A machine-learned model estimated all of the following values to approximate the stated functional; they are not calculations or measurements. Some random noise has been added.

The relaxed adhesion energy (work per area to split the interface, minimized over which surface keeps the impurity) for a film of Bi(0001) on Al-terminated V$_2$AlC(0001) (211 MAX structure) with 12.2 N atoms per square nanometre at the interface (remark: this method has passed no lab check, and failed one on pairs that react), according to estimated r²SCAN+rVV10, is 0.58 J/m^2.
With the estimated r2SCAN functional, the relaxed separation energy per unit area for the Pd(111)/SrSnO$_3$(001) (orthorhombic perovskite structure) stack with 6.5e14 atoms/cm² of B between the layers (remark: not checked against measurements) works out to 2.3 J/m^2.
Note on Ti-terminated Ti$_5$Si$_3$(10-11) (Mn5Si3 structure) covered first with 1.1e15 atoms/cm² of N and then with Pb(111) (remark: this method has passed no lab check, and failed one on pairs that react): relaxed separation work (lower of the values for leaving the impurity on the film or on the substrate) with estimated r²SCAN+rVV10 is 0.67 J/m^2.
Estimated relaxed interfacial work of separation for LaScO$_3$(001) (orthorhombic perovskite structure) covered first with O at a coverage of 1 ML and then with Mo(110) (remark: not checked against measurements) (estimated r2SCAN): 1.07 J/m^2.
According to estimated r²SCAN+rVV10, the relaxed separation work for Cr(110) on HfO$_2$(-111) (baddeleyite structure) with S at 0.36 monolayer coverage between them (remark: this method failed a lab check: a work of adhesion's change between two substrates) equals 0.6 J/m^2.
Estimated r2SCAN | the Os(0001)/Ga$_2$O$_3$(100) (β-gallia structure) stack with a sheet density of 1.2e15 B atoms per cm² between the layers (remark: not checked against measurements) | relaxed separation energy per unit area | 1.4 J/m^2
Applied to the Fe(110)/MgSiN$_2$(100) (β-NaFeO2 structure) stack with S at 10.9 atoms per nm² between the layers (remark: this method failed its lab check), estimated r²SCAN+rVV10 gives the impurity-modified work of separation as 0.67 J/m^2.
In this work, the work of separation (relaxed, with the impurity staying on whichever surface gives the lower energy) for the Cu(001)/Sb$_2$O$_3$(100) (valentinite structure) interface with 6.8 B atoms per square nanometre (remark: not checked against measurements) at the estimated r2SCAN level is 0.6 J/m^2.
For a system consisting of the Sb(0001)/LaOBr(001) (matlockite structure) interface with 2.2e14 atoms/cm² of Cr (remark: not checked against measurements), the estimated r2SCAN relaxed work of separation is about 0.07 J/m^2.
For the In(101)/Mo$_2$N(100) (anti-anatase structure) junction incorporating 4.5e14 atoms/cm² of N (remark: not checked against measurements), we find the estimated r2SCAN relaxed work of adhesion to be about 0.9 J/m^2.
What does estimated r²SCAN+rVV10 give for the relaxed separation energy per unit area of an overlayer of Nb(110) on LaOCl(001) (matlockite structure) with B at 3.0 atoms per nm² at the buried interface (remark: this method failed a lab check: a work of adhesion's change between two substrates)? about 0.9 J/m^2.
With the estimated r²SCAN+rVV10 functional, the relaxed work of separation for a layer of Rh(111) on a substrate of WO$_3$(010) (monoclinic tungsten trioxide structure) with S at an areal density of 10.8 nm^-2 sandwiched between them (remark: this method failed a lab check: a work of adhesion's change between two substrates) works out to about 0.4 J/m^2.
